crystal	symmetry	method	DOS at the Fermi level [per eV per atom]
Y5NbN6	C2/m	ML-r2SCAN	0.23
Sr3ScMn4O12	Im-3m, No. 229	ML-r2SCAN+U	0.09
Y2IrTa3Sb4	P-4m2, No. 115	ML-r2SCAN	0.47
ScMgNi2	C2/m	ML-r2SCAN	0.57
CaCoRhAg2	I-4m2, No. 119	ML-r2SCAN	0.40
Y5Os4Si14	P31	ML-r2SCAN	0.34
La2Al3Ge	Pmm2	ML-r2SCAN	0.39
ScRhCuAg	F-43m, No. 216	ML-r2SCAN	0.39